These calculated values have been blurred a little, so none is exact

{"compound": "alpha-Al₂O₃", "system": "vacancy-Ga pair (V_O–Ga_Al)", "method": "approximate HSE06", "E_bind (Ga_Al′ + V_O× ⇌ (Ga_Al-V_O)′, > 0 is attractive) [eV]": 1.43}